About these data: all values are estimated by a machine-learned model of the named method and are neither calculated nor measured. Some random noise has been added.

The complex binding energy (energy released on pairing) for neutral defects for the (Hf_Ge–Si_Ge) defect complex in Ge, according to ML-DFT-HSE06, is about 0.2 eV.
The ML-DFT-HSE06 value of the association energy for neutral pair from neutral constituents (energy released on pairing) for a Cu substitutional on Si neighboring the vanadium interstitial in zincblende Si₀.₅Ge₀.₅ (an ordered alloy) is 2.0 eV.
If ML-DFT-HSE06 is used for Ta incorporated on the Ge sublattice paired with vanadium in an interstitial position in zinc-blende Si0.5Ge0.5 (atomically ordered alloy), the resulting complex binding energy (positive means attraction) for neutral pair from neutral constituents is 1.3 eV.
The binding energy (positive if they attract) (between neutral defects) that ML-DFT-HSE06 assigns to a pair made of Ni on a lattice site and Ge on a lattice site in elemental silicon is about 0.36 eV.
At the ML-DFT-HSE06 level, the total complex binding energy (summed formation energies of the neutral constituents minus that of the neutral cluster) for a vacancy decorated with two N and one C on adjacent substitutional sites in diamond-cubic Ge (Fd-3m) is about 3.4 eV.
Using ML-DFT-HSE06, we find that the total association energy (energy released when the vacancy and all dopants come together, all species neutral) for the AsNV complex in Si (elemental silicon) is 3.7 eV.
Result for a pair made of an O-for-Ge substitution and a Ca-for-Si substitution in zinc-blende SiGe (F4̄3m, #216, chemically ordered alloy), ML-DFT-HSE06 level, binding energy (isolated defects minus complex) for neutral defects: 3.77 eV.
Turning to the (Ca(Ge) + Bi(Ge)) complex in germanium (Ge), the ML-DFT-HSE06 pairing energy (positive means attraction) for neutral defects amounts to about 1.79 eV.
System: a complex of one vacancy and one In and three Ga on adjoining lattice sites in diamond cubic Si (Fd-3m); functional: ML-DFT-HSE06; overall cluster binding energy (all species neutral, positive when more stable than the fully separated parts): 5.87 eV.
For vanadium on Si's site next to interstitial Co in zinc-blende SiGe (F-43m, an ordered alloy), we find the ML-DFT-HSE06 binding energy (positive if they attract) (between neutral defects) to be 1.6 eV.
